Every entry in this file is a machine-learned estimate of what the listed functional would return, not a calculated or measured result. Some random noise has been added.

System: an interstitial palladium atom complexed with a substitutional cadmium dopant in α-Ge; functional: ML-estimated DFT-HSE06; E_bind for neutral pair from neutral constituents (energy released on pairing): 1.51 eV.
At the ML-estimated DFT-HSE06 level, the binding energy Eb (neutral pair from neutral constituents, isolated defects minus complex) for a substitutional bromine dopant paired with chlorine at an interstitial site (Br_{Ge}–Clᵢ) in α-Ge is 2.2 eV.
The entry for an interstitial Ni atom trapped by a vacancy decorated with three Ga on adjacent substitutional sites in diamond-cubic germanium (remark: all defects neutral) records the ML-estimated DFT-HSE06 incremental interstitial binding energy as 2.6 eV.
When a complex of substitutional Se and substitutional Zn in diamond-cubic Ge (Fd-3m) is treated with ML-estimated DFT-HSE06, the binding energy (positive if they attract) (between neutral defects) is 1.6 eV.
This section concerns a monovacancy with two As and one B substituted in its first shell in diamond-cubic Ge (remark: all defects neutral), whose total binding energy in ML-estimated DFT-HSE06 is about 3.2 eV.
ML-estimated DFT-HSE06 association energy for neutral defects (positive if bound) for La_Si–N_Ge in zinc-blende SiGe (ordered mixed crystal): 3.6 eV.
Property: pairing energy (neutral defects, positive means attraction); system: Pd on Ge's site next to Te on Ge's site in diamond-cubic Ge (Fd-3m); ML-estimated DFT-HSE06 value: 2.4 eV.
If you need the total binding energy (neutral cluster relative to all its separate neutral parts, positive if bound) for a monovacancy with one B and two Bi substituted in its first shell in diamond cubic elemental silicon, ML-estimated DFT-HSE06 gives 4.76 eV.
ML-estimated DFT-HSE06 | the defect in Ge made by adding Co at an interstitial site to a monovacancy with three As substituted in its first shell (remark: all defects neutral) | interstitial-to-cluster binding energy | 3.3 eV
